Estimates, from a fitted model

# ML-estimated high-frequency dielectric constant; ML-estimated bandgap [eV]; ML-estimated rigidity modulus [gigapascals]
Yb0.06Ti0.94CoSb: 17.9 0.87 75
ZnCu2GeO4: 4.43 1.80 28.7
RuCuLa2O6: 8.0 0.48 47.4
Yb2CuO4: 5.5 2.43 60
Bi0.51Y0.49VO4: 4.90 2.60 41.3
V4SnS8: 12.7 0.24 39.6
Ge3Au4O12: 4.24 2.68 25.6
P4_2/mnm Ge0.82Sn0.18O2: 3.94 4.33 130
CuGa0.26In0.74Se2: 8.1 1.13 23.6
Sr2Mg2Fe12S22: 9.8 0.47 24.9
CuV2NaF13: 2.42 2.85 12.6
Pd2CaF6: 2.59 3.10 25.6
LuAs5O14: 3.07 4.60 35.8
FNTi: 6.5 2.06 76
Sr3Ba4Se5S2: 4.68 3.43 26.0
Cs6Fe2GeBi12O25: 4.61 2.24 20.2